These calculated values have been blurred a little, so none is exact

Q: What does approximate HSE06 give for the Vac_Al–N_O center in rhombohedral LaAlO3?
A: The transition level above valence band (+2/+1) is 1.53 eV.

Q: What does approximate HSE06 give for the Vac_Zn–Cu_Zn center in zincite (ZnO)?
A: The transition level above valence band (-1/-2) is 1.41 eV.

Q: What does approximate HSE06 give for the B_C–B_C center in 3C-SiC (remark: at or just beyond a band edge in HSE06)?
A: The transition level above valence band (+4/+1) is -0.46 eV.

Q: What does approximate HSE06 give for B on Be's site next to a vacancy of Be in wurtzite BeO [P63mc]?
A: The transition level above valence band (0/-1) is 1.88 eV.